{"compound": "56.1GeO2-17Bi2O3-16.4HfO2-10.5SiO2 glass (mol%)", "method": "ML-r2SCAN with HSE06's shift", "remark": "a learned potential made the glass; this method failed a lab check", "estimated optical band gap (Tauc) [eV]": 4.4}